Machine-learning estimates, not calculations

## h-BN in P63/mmc, 1NN complex of substitutional Zr on the B site with substitutional Ta on the B site
surrogate HSE06 results
binding energy for Ta_B(0) + Zr_B(-1) → Ta_B–Zr_B(-1): 1.71 eV

## alpha-Al2O3 in R-3c, Be on Al's site next to interstitial vanadium (V, which isn't a vacancy)
surrogate DFT-HSE06 results
association energy ((Be_Al-vanadium_i)^{1+} from Be_Al^{1-} + vanadium_i^{2+}, energy cost of separating the pair): 1.73 eV

## Hf0.5Zr0.5O2 in hafnia's polar orthorhombic form, with Hf and Zr in alternate (001) planes, I on O's site next to interstitial Mn
estimated HSE06 results
binding energy (positive if they attract) (Fermi level at the host's own trapped hole's level): -2.35 eV

## wurtzite ZnO, substitutional selenium on the oxygen sublattice beside phosphorus on the zinc site
surrogate HSE06 results
binding energy (positive if they attract) (P_Zn(+3) + Se_O(0) → P_Zn–Se_O(+3)): 0.13 eV

## monoclinic ZrO2 in P21/c, Cl substituting for O directly beside Sb on the Zr sublattice
estimated HSE06 results
binding energy evaluated at the conduction band's bottom: 0.62 eV

## cubic diamond (C), zinc on a lattice site neighboring vanadium at an interstitial site
surrogate HSE06 results
pairing energy (n-type limit, EF = Ec, positive = bound): 1.75 eV

## anatase TiO2, nearest-neighbour pair of Sb on the Ti sublattice and the O vacancy
ML-predicted HSE06 results
energy gain upon Sb_Ti(+1) + v_O(+2) + 2 e⁻ → Sb_Ti–v_O(+1): 0.04 eV

## wurtzite AlN in P63mc, Be at an Al site paired with a W atom occupying an Al site
ML-HSE06 results
fixed-charge binding energy for Be_Al(-1) + W_Al(+3) → Be_Al–W_Al(+2): 1.63 eV

## bulk 2H-MoS2, single Se atom replacing S and substitutional Cu on the Mo site side by side
estimated HSE06 results
fixed-charge binding energy for Cu_Mo(-1) + Se_S(0) → Cu_Mo–Se_S(-1): 0.15 eV

## wurtzite GaN, interstitial Be next to interstitial Mn
ML-estimated HSE06 results
neutral binding energy: 0.92 eV

## 4H-SiC, vanadium dopant on a silicon site next to the chromium interstitial
estimated DFT-HSE06 results
association energy (vanadium_{Si} (q = +1) + Crᵢ (q = +1) -> (vanadium_{Si}–Crᵢ) (q = +2), energy released on pairing): 0.79 eV

## bixbyite In2O3, N_O-P_O complex
surrogate HSE06 results
energy gain upon N_O(+2) + P_O(+3) → N_O–P_O(+5): 1.62 eV